Machine-learning estimates, not calculations

ML-estimated r2SCAN+rVV10 predicts that Re(0001)/TaSi2(11−21) (remark: this method has passed no lab check, and failed one on pairs that react) has a work of interfacial separation per unit area of 4.8 J/m^2.

ML-estimated r2SCAN+rVV10 predicts that Pt(111)/MgTiO3(0001) (remark: this method failed a lab check: a work of adhesion's change between two substrates) has a work of interfacial separation per unit area of 1.01 J/m^2.

ML-estimated r2SCAN+rVV10 predicts that a film of orthorhombic PdSi(011) on rhombohedral NiS(11-20) has an interface separation energy of 1.76 J/m^2.

ML-estimated r2SCAN+rVV10 predicts that Im-3m Nb(110) on Pnma MgB4(100) (remark: this method failed a lab check: work of separation) has an interface separation energy of 3.17 J/m^2.